Surrogate-model predictions

estimated HSE06 run on Si, Cuᵢ-Pt_Si complex finished: binding energy (positive if they attract) (Pt_Si(-1) + Cu_i(0) → Pt_Si–Cu_i(-1)) = 1.05 eV
ML-estimated HSE06 run on GaN, Sn_Ga-Na_Ga complex finished: binding energy (positive if they attract) (Na_Ga(0) + Sn_Ga(+1) → Na_Ga–Sn_Ga(+1)) = 0.26 eV
surrogate HSE06 run on 4H-SiC, Liᵢ-Cl_C complex finished: binding energy (positive if they attract) (between neutral defects) = 1.8 eV
ML-estimated HSE06 run on ZrSiO4 (space group I41/amd), Sr on Zr's site next to interstitial F finished: binding energy (positive if they attract) (between neutral defects) = 1.57 eV